CdAl2Se3S [P1]
functional: ML-HSE06 hybrid DFT
estimated electronic band gap: 3.26 eV

ZrY<sub>2</sub>Ni<sub>9</sub> [R-3m, #166]
functional: ML-r2SCAN meta-GGA
α<sub>V</sub>/3 at room temperature: 10.9 10⁻⁶/K

amorphous Si<sub>0.5</sub>Ta<sub>0.5</sub>O<sub>1.45</sub>N<sub>0.54</sub>
functional: an ML model of a learned potential
dens.: 5.09 g cm⁻³

Mg<sub>3</sub>Ga<sub>2</sub>Ce [P4/mmm, #123]
functional: ML-r2SCAN meta-GGA
estimated electronic band gap: 0.00 eV

amorphous Si<sub>0.86</sub>Ba<sub>0.09</sub>Al<sub>0.05</sub>O<sub>0.75</sub>N<sub>0.75</sub>
functional: ML-r2SCAN meta-GGA
remark: a learned potential made the glass
static relative permittivity ε<sub>r</sub>: 7.5

V<sub>7</sub>CrSi<sub>6</sub> [P1, #1], (110) slab
functional: ML-r2SCAN meta-GGA
E<sub>surf</sub>: 2.24 J/m²

Ag<sub>16</sub>MnGa<sub>7</sub>SiB<sub>7</sub>O<sub>32</sub> [P1, #1]
functional: ML-r2SCAN meta-GGA
estimated electronic band gap: 0.24 eV

In<sub>x</sub>Ga<sub>1−x</sub>P (x = 0.125)/Al<sub>x</sub>Ga<sub>1−x</sub>As (x = 0.6875) interface, coherently strained to (001)-oriented InP
functional: ML-HSE06 with spin–orbit coupling
remark: this method failed a lab check
conduction-band edge of Al<sub>0.6875</sub>Ga<sub>0.3125</sub>As above that of In<sub>0.125</sub>Ga<sub>0.875</sub>P: 0.27 eV

AlRuVO<sub>5</sub> [P2<sub>1</sub>/c, #14]
functional: ML-r2SCAN meta-GGA
m<sub>h</sub>*: 3.3 m_e

Li2Si2O5 [Ccc2], (010) surface
functional: ML-r2SCAN meta-GGA
valence band maximum below the vacuum level: 6.60 eV

amorphous Al<sub>0.8</sub>Zr<sub>0.13</sub>Si<sub>0.07</sub>O<sub>1.42</sub>N<sub>0.12</sub>
functional: ML-r2SCAN+rVV10
remark: a learned potential made the glass
dens.: 3.49 g cm⁻³

P4/mbm Nb<sub>3</sub>Si<sub>2</sub>(100)/P2<sub>1</sub> Te<sub>2</sub>O<sub>5</sub>(001)
functional: ML-r2SCAN+rVV10
remark: this method failed a lab check
work of separation: 3.32 J/m²